Surrogate-model predictions

formula & theory & work of separation [J/m^2] \\
\hline
PaAs(100) [Fm$\bar{3}$m] grown on TaSi$_{2}$(0001) [P6$_{4}$22] & estimated r²SCAN+rVV10 & 2.97 \\
Pm-3m LuPd(100) on Fm-3m ThGe(100) & estimated r²SCAN+rVV10 & 2.23 \\